Q: What does ML-r2SCAN+rVV10 give for F-43m CuI(110) on Pnma SrGd2O4(001) (remark: this method failed a lab check)?
A: The work of separation is 0.57 J/m².

Task: estimate the ML-r2SCAN+rVV10 result for a neutral missing Te atom (VTe) in CdGaAsTe in R3m, #160 (tellurium chemical potential at its upper limit).
Answer: defect formation energy 1.60 eV

Q: What does an ML model of a dielectric-dependent hybrid+SOC give for BiSc₀.₅Al₀.₅O₃/SrHf₀.₂₅Zr₀.₇₅O₃ (substrate: Sr₀.₅Pb₀.₅Hf₀.₇₅Sn₀.₂₅O₃(001)) (remark: this method failed a lab check)?
A: The hole barrier from the first layer into the second is 1.06 eV.

Task: estimate the ML-HSE06+SOC result for the InAsP (P content 93.75%)/GaAsSb (Sb content 56.25%) heterojunction grown on InP(110) (remark: this method failed a lab check).
Answer: hole barrier from the first layer into the second -0.83 eV

Task: estimate the ML-r2SCAN result for H2Si2C2O in P-3m1.
Answer: hole mass 1.55 m_e

Q: What does an ML model of a dielectric-dependent hybrid+SOC give for the β-(In$_{0.25}$Ga$_{0.75}$)$_{2}$O$_{3}$/β-(In$_{0.125}$Ga$_{0.875}$)$_{2}$O$_{3}$ heterojunction grown on β-Ga$_{2}$O$_{3}$(010) (remark: this method failed a lab check)?
A: The electron barrier from the first layer into the second is 0.27 eV.

Task: estimate the ML-r2SCAN result for amorphous Mo$_{58}$W$_{42}$ (at.%) (remark: a learned potential made the glass).
Answer: formation energy 0.39 eV/atom

Task: estimate the ML-r2SCAN result for Li$_{2}$WO$_{4}$ (lithium tungstate) in R$\bar{3}$, #148.
Answer: static permittivity 4.96

Q: What does ML-HSE06 give for La2InGaO6 in P21/c?
A: The electronic permittivity is 4.27.

Q: What does ML-r2SCAN+rVV10 give for the (001) surface plane of SrP$_{2}$TeO$_{8}$ in P2$_{1}$/c, #14?
A: The ionization potential is 7.30 eV.

Q: What does ML-r2SCAN give for NCu$_{6}$Al$_{5}$ in Immm, #71?
A: The shear modulus is 60 GPa.

Q: What does ML-r2SCAN give for B$_{6}$Sb$_{4}$O$_{12}$Te$_{3}$ in Fd$\bar{3}$m, #227?
A: The hole mass is 0.96 m_e.

Task: estimate the ML-r2SCAN with HSE06 band edges result for Ti vacancy in Pu2Ti2O7 in C2/m (remark: further charges may be stable).
Answer: transition level above valence band (+1/0) 0.74 eV

Task: estimate the ML-r2SCAN result for Cs and Sr on each other's sites in Cs5Sr in Cmmm (charge: 0).
Answer: energy to exchange two nearby atoms -0.10 eV

Q: What does ML-r2SCAN+rVV10 give for a neutral missing Se atom (VSe) in CaPbSe in P4/nmm, #129 (selenium chemical potential at its upper limit)?
A: The defect formation energy is 3.76 eV.

Q: What does ML-r2SCAN give for a stack with a mixed oxide of magnesium (75%) and scandium (25%) between amorphous SiO$_{2}$ and amorphous HfO$_{2}$ (remark: a learned potential made the glass; this method failed a lab check; the HfO2 is largely crystalline)?
A: The threshold shift is -0.312 V.

Task: estimate the ML-r2SCAN with HSE06's shift result for amorphous Co70Si24Hf6 oxide (remark: a learned potential made the glass; this method failed a lab check).
Answer: predicted Tauc gap 4.03 eV

Task: estimate the ML-HSE06 result for Mn$_{3}$BiSbO$_{9}$ in I23, #197.
Answer: electronic permittivity 5.80

Task: estimate the ML-r2SCAN+rVV10 result for amorphous Lu$_{0.46}$Hf$_{0.43}$Si$_{0.11}$O$_{1.45}$N$_{0.22}$ (remark: a learned potential made the glass).
Answer: density 8.81 g/cm³

Q: What does ML-HSE06+SOC give for the GaAsSb (Sb content 31.25%)/AlAsSb (Sb content 6.25%) heterojunction grown on In$_{0.25}$Al$_{0.75}$As(001) (remark: this method failed a lab check)?
A: The hole barrier from the first layer into the second is 0.77 eV.

Task: estimate the ML-HSE06 result for MgGaON in Pmc21.
Answer: electronic permittivity 3.89

Task: estimate the ML-HSE06 result for the (110) surface of Cd2Sn2Hg4Bi2Te11 in P-1 (from the bulk band edges).
Answer: ionization potential 5.12 eV

Task: estimate the ML-r2SCAN result for amorphous (HfO$_{2}$)$_{0.599}$(Ta$_{2}$O$_{5}$)$_{0.274}$(SiO$_{2}$)$_{0.127}$ (remark: a learned potential made the glass).
Answer: static dielectric constant 16.2

Q: What does ML-r2SCAN give for Ti$_{10}$Cd$_{2}$Ag$_{6}$SnBi$_{5}$ in Pm, #6?
A: The shear modulus is 34.5 GPa.

Q: What does ML-HSE06+SOC give for the In$_{0.75}$Ga$_{0.25}$As$_{0.5625}$P$_{0.4375}$/Al$_{0.5}$Ga$_{0.5}$As$_{0.4375}$Sb$_{0.5625}$ heterojunction grown on In$_{0.5}$Al$_{0.5}$P(001) (remark: this method failed a lab check)?
A: The hole barrier from the first layer into the second is -0.49 eV.

Task: estimate the ML-HSE06+SOC result for GaAs0.125P0.875/In0.8125Al0.1875As on InP(001) (remark: this method failed a lab check).
Answer: hole barrier from the first layer into the second -0.01 eV

Task: estimate the ML-r2SCAN result for a neutral missing O atom (VO) in RbKCrO$_{4}$ in P2$_{1}$/m, #11 (oxygen chemical potential at its upper limit).
Answer: defect formation energy 3.76 eV

Task: estimate the ML-r2SCAN result for Sr$_{6}$Nd$_{6}$Ge$_{3}$N$_{14}$ in P$\bar{1}$, #2.
Answer: mean electron mass 0.66 electron masses

Task: estimate the ML-r2SCAN+rVV10 result for Si$_{8}$H$_{8}$Cl$_{2}$S$_{6}$ in P2$_{1}$/c, #14.
Answer: mean electron mass 1.23 electron masses

Task: estimate the ML-HSE06 on a learned potential's paths result for Cu vacancy migration in Cu$_{3}$ScO$_{6}$ in C2/c, #15 (ion charge: 2, path: the easiest).
Answer: migration barrier 1.38 eV

Q: What does ML-r2SCAN+rVV10 give for Li$_{2}$Ta$_{4}$GaTe$_{10}$Pd$_{3}$ in P1, #1?
A: The energy of formation is -0.51 eV per atom.

Task: estimate the ML-r2SCAN result for PbPd(AsO$_{3}$)$_{2}$ in C2/c, #15 (remark: without LO-TO splitting).
Answer: top optical phonon 853 cm⁻¹